Machine-learning estimates for materials that may not exist (not calculations).

- rhombohedral Bi₄Se₃(0001) on a cubic Si(100) substrate, lattice match 4: ML-r²SCAN+rVV10 (remark: this method failed a lab check) work of separation 1.1 J/m²
- tetragonal BaS₃(100) on an orthorhombic CaSc₂O₄(001) substrate: ML-r²SCAN+rVV10 (remark: this method failed a lab check) work of separation 0.8 J/m²